Surrogate-model predictions

Compound  Theory  Remark  Result
Cu₂CdSiTe₄(103)/Rb₂PtS₂(011) junction  ML-predicted r2SCAN+rVV10  -  work of interfacial separation 0.54 J/m²
RuAl(110)/CaTiO₃(001)  ML-predicted r2SCAN+rVV10  this method failed a lab check: a work of adhesion's change between two substrates  work of separation (WoS) 1.48 J/m²
MoN(101̄1)/Al(111) junction  ML-predicted r2SCAN+rVV10  -  work of interfacial separation 2.75 J/m²
NbP(001)/Ag₃PS₄(100) junction  ML-predicted r2SCAN+rVV10  this method failed a lab check: work of separation  work of interfacial separation 2.73 J/m²
NbP(101)/ZnO(101̄0) junction  ML-predicted r2SCAN+rVV10  this method failed a lab check: work of separation  work of interfacial separation 1.51 J/m²
R-3m Cs2O(10-14) on R-3m Ba3Nb2O8(01-12)  ML-predicted r2SCAN+rVV10  -  work of interfacial separation 0.8 J/m²
P-4m2 AlInP2(100) [zincblende (110)] on Pnma Ca3SiO(001)  ML-predicted r2SCAN+rVV10  -  work of interfacial separation 1.35 J/m²
AgLaOS(001)/Co₃O₄(100) junction  ML-predicted r2SCAN+rVV10  -  work of interfacial separation 2.17 J/m²
Sr₃SiO(010)/hexagonal CdS(112̄0) junction  ML-predicted r2SCAN+rVV10  -  work of interfacial separation 1.24 J/m²
NbB₂(101̄1)/Mg(101̄0) junction  ML-predicted r2SCAN+rVV10  -  work of interfacial separation 1.96 J/m²
AlAs(110)/Sr₃Sn₂O₇(100) junction  ML-predicted r2SCAN+rVV10  -  work of interfacial separation 0.71 J/m²
CuAl₂(211)/Ir(110) junction  ML-predicted r2SCAN+rVV10  -  work of interfacial separation 5.47 J/m²
SrMg(100)/Cr₂AlC(101̄0) junction  ML-predicted r2SCAN+rVV10  -  work of interfacial separation 1.9 J/m²
R-3m Bi(01-12) on Pbcn MgNb2O6(010)  ML-predicted r2SCAN+rVV10  this method failed a lab check: work of separation  work of interfacial separation 0.44 J/m²
CsCl(100)/monoclinic BiVO₄(010) junction  ML-predicted r2SCAN+rVV10  -  work of interfacial separation 0.22 J/m²
BaO₂(001)/MgRh₂O₄(100) junction  ML-predicted r2SCAN+rVV10  -  work of interfacial separation 1.14 J/m²